ML-r²SCAN gives Mg3BIr2 (space group P4/mmm, no. 123) an absorptive part of the interband relative permittivity at 1.25 eV of 20.0.
ML-r2SCAN+rVV10 shifted to the HSE06 gap predicts that K3TaF8 (space group C222, no. 21) has a static refractive index n(0) of 1.451.